| compound | space group | case | theory | remark | result |
|---|---|---|---|---|---|
| RhAuAg₂ | I4/mmm | - | ML-r2SCAN | - | bulk modulus K 148 GPa |
| HfSe₃ | P2₁/m | Br_Se | ML-HSE06 | further charges may be stable | ε(1+/0) − E_v 0.92 eV |
| MgRhIrO₆ | Fm3̄m | - | ML-r2SCAN | - | formation energy -1.15 eV/atom |
| Sr3Y2Mg3As2S6 | P-1 | (010) surface | ML-r2SCAN | - | VBM depth below vacuum 4.04 eV |
| Al2P4CSe4 | Fddd | - | ML-r2SCAN | - | ε_∞ 6.41 |
| Sr₂Mg₂O(BO₃)₂ | P2₁/c | - | ML-r2SCAN | - | ε_∞ 2.80 |
| CoMg(100) | Pmma | - | ML-r2SCAN | - | E_vac − E_F 3.90 eV |
| amorphous Si44Y39Al17 oxynitride with 23% N | - | - | ML-HSE06 | a learned potential made the glass | predicted E_gap (incl. tail states) 4.53 eV |
| Zn2SiO4 | Fddd | Si migration by the vacancy mechanism, charge: 2, path: the easiest | ML-HSE06 on a learned potential's paths | - | activation energy for migration 1.97 eV |
| La₁₂BiSb₃O₂₈(131) | C2/m | - | ML-r2SCAN | - | specific surface energy 0.89 J/m2 |
| Zr₄CuZn₅ | P4/mmm | - | ML-r2SCAN | - | bulk modulus K 115 GPa |
| Na4ZrS4 | P42/nmc | S on Zr's site | ML-HSE06 | further charges may be stable | ε(1+/0) − E_v 1.02 eV |
| VTe₂/single-layer InSe contact | - | - | ML-r²SCAN+rVV10 | - | W_ad (unrelaxed) 0.25 J/m2 |
| CuMo₅ | Cmmm | - | ML-r2SCAN | - | predicted energy band gap 0.00 eV |
| NiRh9Pt2 | P4/mmm | - | ML-r2SCAN | - | predicted energy band gap 0.00 eV |
| CsAcMo₂O₈ | P3̄m1 | - | ML-r2SCAN | - | effective mass of a hole (m*_h) 5.8 m₀ |
| AuBa electrode on a-ZrO₂, interfacial oxygen 2 nm⁻² | - | - | ML-r2SCAN | a learned potential made the glass; this method failed a lab check | Φ_m,eff 3.57 eV |
| RaSc₂O₄ | Pnma | Scᵢ, in the growth that favours it most | ML-r²SCAN with HSE06 band edges | further charges may be stable | formation energy (E_F = E_g/2) 1.29 eV |
| amorphous 87TiO₂·13ZnO | - | - | ML-r²SCAN with HSE06's shift | a learned potential made the glass; this method failed a lab check | predicted E_g (Tauc) 4.01 eV |
| YNi₃ contact to AlN(0001) | - | - | ML-r²SCAN with HSE06 band edges | this method failed a lab check | electron Schottky barrier 2.93 eV |
| TlCd₁₄GaAs₂P₂₀ | Amm2 | Fe_Ga, in the growth that favours it most | ML-r²SCAN+rVV10 with HSE06 band edges | further charges may be stable | formation energy (E_F = E_g/2) 1.21 eV |
| amorphous Si60Ge40 oxide | - | - | ML-r2SCAN | a learned potential made the glass | static dielectric constant 4.42 |
| AlₓGa₁₋ₓN (x = 0.0625)/MgₓZn₁₋ₓO (x = 0.375) interface (substrate: GaN(0001)) | - | - | ML-HSE06+SOC | this method failed a lab check | ΔE_v (Al₀.₀₆₂₅Ga₀.₉₃₇₅N relative to Mg₀.₃₇₅Zn₀.₆₂₅O) 0.21 eV |
| BaTiO₃/YInO₃ interface (substrate: PbZr₀.₅Hf₀.₅O₃(001)) | - | - | an ML model of a dielectric-dependent hybrid+SOC | this method failed a lab check | ΔE_v (BaTiO₃ relative to YInO₃) 0.38 eV |
| CaCN2 | P21/c | - | ML-r2SCAN | - | static dielectric constant ε_0 8.8 |
| Sc₂S₃ | Fddd | Hᵢ | ML-HSE06 | further charges may be stable | ε(1+/0) − E_v 1.97 eV |
| Zr₄MnSb₂ | I4/mcm | Sb_Zr + Zr_Sb antisite pair, charge: 0 | ML-r2SCAN | - | total energy change on exchanging the positions of two nearby atoms 3.03 eV |
| RbLiO₂ | C2/m | - | ML-r2SCAN | - | bulk modulus K 40.2 GPa |
| amorphous P48Pb40Al12 oxynitride with 18% N | - | - | ML-r²SCAN+rVV10 | a learned potential made the glass | tensile modulus 51.3 GPa |
| AlAs₃O₉ | C2/c | - | ML-r2SCAN | - | modulus of elasticity in shear 43.0 GPa |
| Ga₄AsP₃ | P4̄3m | Sc_Ga | ML-HSE06 | further charges may be stable | ε(0/1−) − E_v 2.06 eV |
| Rh(111)/MoB(112) interface | - | - | ML-r²SCAN+rVV10 | this method failed a lab check | separation work 4.86 J/m2 |